ML-DFT (r2SCAN) gives monoclinic Sc4Bi2SSe in P2/m an elastic tensor component C11 of 124 GPa.